Values estimated by a neural network for real and hypothetical materials (not calculations):

crystal, functional, remark, result
AlP(110) on top of Li₂Se(111), ML-r2SCAN+rVV10 with HSE06 band edges, -, barrier height for holes going from AlP to Li₂Se -0.1 eV
SrO(100) on top of HfSiO₄(100), ML-r2SCAN+rVV10 with HSE06 band edges, -, barrier height for holes going from SrO to HfSiO₄ 1.8 eV
BiFeO₃(112̄0) on top of BP(110), ML-r2SCAN+rVV10 with HSE06 band edges, -, barrier height for holes going from BiFeO₃ to BP -1.9 eV
MgAl₂Se₄(0001) on top of hexagonal CdSe(112̄0), ML-r2SCAN+rVV10 with HSE06 band edges, -, barrier height for holes going from MgAl₂Se₄ to CdSe 0.6 eV
NaF(100) on top of BaTiF₆(101̄0), ML-r2SCAN+rVV10 with HSE06 band edges, -, barrier height for holes going from NaF to BaTiF₆ 1.5 eV
P-4m2 AlInP2(100) [zincblende (110)] on P63mc CdS(0001)A, ML-r2SCAN+rVV10 with HSE06 band edges, -, barrier height for holes going from AlInP₂ to CdS 0.7 eV
R-3m KHoS2(10-11) on R-3c IrF3(10-14), ML-r2SCAN+rVV10 with HSE06 band edges, 4f levels left out, barrier height for holes going from KHoS₂ to IrF₃ -0.1 eV
Al₅C₃N(0001) on top of BeO(0001)A, ML-r2SCAN+rVV10 with HSE06 band edges, -, barrier height for holes going from Al₅C₃N to BeO 3.3 eV
Cmc21 Bi2SiO5(110) on P-4m2 AlInAs2(112) [zincblende (110)], ML-r2SCAN+rVV10 with HSE06 band edges, -, barrier height for holes going from Bi₂SiO₅ to AlInAs₂ -2.5 eV
RbLaS₂(101̄1) on top of zinc-blende BN(110), ML-r2SCAN+rVV10 with HSE06 band edges, -, barrier height for holes going from RbLaS₂ to BN 1.4 eV
MoSe₂(0001) on top of Zn₃Mo₂O₉(102̄), ML-r2SCAN+rVV10 with HSE06 band edges, -, barrier height for holes going from MoSe₂ to Zn₃Mo₂O₉ 1.8 eV
ZnSb(001) on top of BaMg₂Bi₂(0001), ML-r2SCAN+rVV10 with HSE06 band edges, -, barrier height for holes going from ZnSb to BaMg₂Bi₂ -0.2 eV